Surrogate-model predictions

formula  symmetry  system  functional  remark  result
α-quartz SiO2  No. 154  Al substitutional on Si complexed with a N interstitial  ML-predicted hybrid DFT (HSE06)  -  binding energy Eb for (Al_Si-N_i)²⁺ formed from Al_Si⁰ + N_i²⁺ (energy cost of separating the pair) 1.95 eV
ZrO2  P21/c  vanadium migration by the interstitial mechanism, monoclinic, charge +4  estimated hybrid DFT (HSE06)  -  migration barrier 2.16 eV
monoclinic HfO2  -  Na substitutional on Hf complexed with a Li interstitial  ML-estimated hybrid DFT (HSE06)  shallow levels aren't counted  (0/1+) thermodynamic transition level above the valence band edge 0.56 eV
cubic BN  No. 216  interstitial Cr (Cr_i) diffusion, zinc-blende, q = 0  ML-estimated DFT (r2SCAN)  -  migration barrier 2.36 eV
Si  -  Cl interstitial complexed with a Cu interstitial  surrogate hybrid DFT (HSE06)  -  binding energy Eb for EF at midgap (energy cost of separating the pair) 0.05 eV
monoclinic ordered Hf0.5Zr0.5O2  No. 7  Sb substitutional on Hf complexed with a H interstitial, compositionally ordered alloy  ML-estimated hybrid DFT (HSE06)  -  binding energy Eb for (Sb_Hf-H_i)²⁺ formed from Sb_Hf¹⁺ + H_i¹⁺ (energy cost of separating the pair) -0.07 eV
wurtzite ZnO  P63mc  As on O's site next to F on O's site  ML-predicted hybrid DFT (HSE06)  -  binding energy Eb for (As_O-F_O)²⁺ formed from As_O¹⁺ + F_O¹⁺ (energy cost of separating the pair) -0.21 eV
4H-SiC  P63mc  Co on C's site next to vanadium (V, which isn't a vacancy) on Si's site  surrogate hybrid DFT (HSE06)  shallow levels aren't counted  (2−/1−) thermodynamic transition level below the conduction band edge 0.22 eV